Calculated results with some random noise added

{"compound": "monoclinic ZrO2", "system": "Nb on Zr's site next to Sr on Zr's site", "method": "approximate HSE06", "transition level above valence band (-1/-2) [eV]": 4.12}
{"compound": "sapphire (Al2O3)", "system": "complex of Hf at an Al site and substitutional Zr on the Al sublattice", "method": "approximate HSE06", "thermodynamic charge transition level (+1/0) from the valence band [eV]": 5.99}
{"compound": "2H-WS2", "system": "complex of a C_S substitution and substitutional O on the S sublattice", "method": "approximate HSE06", "remark": "C_S–O_S(-1) has its parts in two layers", "ε(-1/-2) referenced to the valence band edge [eV]": 0.89}
{"compound": "HfZrO4", "space_group": "Pc", "system": "substitutional C on the O sublattice next to an Y_Zr substitution, an ordered alloy", "method": "approximate HSE06", "E(+1/-1) − E_VBM [eV]": 3.45}
{"compound": "beta-Si3N4", "system": "1NN complex of one H atom in an interstitial position with O substituting for N", "method": "approximate HSE06", "remark": "the host may rearrange around O_N–H_i(-4); some electrons of O_N–H_i(-4) may be the host's own; O_N–H_i(-4) may not be converged", "transition level for -2/-4 relative to the VBM [eV]": 5.19}
{"compound": "4H-SiC", "space_group": "P63mc", "system": "O on the C site next to a vacant Si site", "method": "approximate HSE06", "thermodynamic charge transition level (0/-1) from the valence band [eV]": 2.28}
{"compound": "baddeleyite-type HfO2", "system": "nearest-neighbor pair of a F atom at an interstitial site and a N atom occupying an O site", "method": "approximate HSE06", "remark": "N_O–F_i(+2) can rearrange into a lower defect; the host may rearrange around N_O–F_i(+2); N_O–F_i(0) can rearrange into a lower defect; N_O–F_i can rearrange into a lower defect", "+2/0 ionization level above the VBM [eV]": 2.42}
{"compound": "wurtzite GaN", "system": "Ca occupying one Ga site directly beside a vacancy left by a missing N atom", "method": "approximate HSE06", "transition level above valence band (+2/+1) [eV]": 0.73}
{"compound": "InGaZnO4", "space_group": "P2/m", "system": "Ga vacancy beside N at an O site, an ordered alloy", "method": "approximate HSE06", "remark": "the host may rearrange around N_O–v_Ga(0)", "E(0/-3) − E_VBM [eV]": 2.97}
{"compound": "α-quartz SiO2", "system": "C_O-Ge_Si pair", "method": "approximate HSE06", "remark": "C_O–Ge_Si(+2) has rearranged away from the named sites; C_O–Ge_Si can rearrange into a lower defect", "transition level above valence band (+2/0) [eV]": 2.83}
{"compound": "wurtzite ZnO", "space_group": "P63mc", "system": "first-neighbour pair formed by the N_O substitutional defect and a single Ga atom replacing Zn", "method": "approximate HSE06", "transition level above valence band (+1/0) [eV]": 0.68}
{"compound": "cuprite Cu2O", "system": "substitutional Cl on the O sublattice next to a H_i interstitial", "method": "approximate HSE06", "ε(+2/+1) above the valence band maximum [eV]": 0.44}
{"compound": "zinc-blende CdTe", "system": "silver substituting for cadmium", "method": "approximate HSE06", "0/-1 ionization level above the VBM [eV]": 0.12}
{"compound": "diamond", "system": "nearest-neighbour configuration of S on the C sublattice and one Be atom in place of a host C atom", "method": "approximate HSE06", "remark": "at or just beyond a band edge in HSE06", "+1/0 level, VBM-referenced [eV]": 0.19}
{"compound": "diamond-cubic Ge", "space_group": "Fd-3m", "system": "nearest-neighbour configuration of one Al atom in place of a host Ge atom and a single Al atom replacing Ge", "method": "approximate HSE06", "remark": "Al_Ge–Al_Ge(0) may not be converged", "energy of the 0/-1 transition above the valence band top [eV]": 0.28}
{"compound": "β-Ga2O3", "space_group": "C2/m", "system": "substitutional S on the O sublattice", "method": "approximate HSE06", "transition level above valence band (+2/0) [eV]": 1.85}
{"compound": "h-BN", "space_group": "P63/mmc", "system": "first-neighbour pair formed by a vacancy on the B sublattice and the Al_B substitutional defect", "method": "approximate HSE06", "remark": "Al_B–v_B(0) has rearranged away from the named sites", "transition level above valence band (0/-1) [eV]": 2.88}
{"compound": "bixbyite In2O3", "space_group": "Ia-3", "system": "interstitial F with an extra H atom between lattice sites as its nearest neighbour", "method": "approximate HSE06", "+1/0 thermodynamic level (from VBM) [eV]": 0.14}
{"compound": "3C-GaP", "system": "N on P's site next to O on P's site", "method": "approximate HSE06", "transition level for +1/0 relative to the VBM [eV]": 1.53}
{"compound": "zinc-blende ZnSe", "system": "vacant selenium site paired with the zinc vacancy", "method": "approximate HSE06", "thermodynamic +1/0 level above the valence band [eV]": 0.17}
{"compound": "zircon (ZrSiO4)", "system": "La on Zr's site next to P on Si's site", "method": "approximate HSE06", "0/-2 ionization level above the VBM [eV]": 5.65}
{"compound": "A-La2O3", "system": "F_O-Ge_La complex", "method": "approximate HSE06", "remark": "the host may rearrange around F_O–Ge_La(-2)", "0/-2 level relative to the VBM [eV]": 4.01}
{"compound": "bixbyite Y2O3", "system": "nearest-neighbour pair of N on the O sublattice and one F atom in place of a host O atom", "method": "approximate HSE06", "+1/0 thermodynamic level (from VBM) [eV]": 1.56}
{"compound": "rhombohedral LaAlO3", "system": "substitutional Mg on the Al sublattice paired with Si on the Al site", "method": "approximate HSE06", "position of the +1/0 level above the VBM [eV]": 0.2}
{"compound": "bulk 2H-MoS2", "system": "Nb at a Mo site next to a H interstitial", "method": "approximate HSE06", "remark": "at or just beyond a band edge in HSE06", "0/-1 thermodynamic level (from VBM) [eV]": 1.09}
{"compound": "zircon-type HfSiO4", "system": "one Y atom in place of a host Hf atom next to La occupying one Hf site", "method": "approximate HSE06", "ε(-1/-2) above the valence band maximum [eV]": 1.3}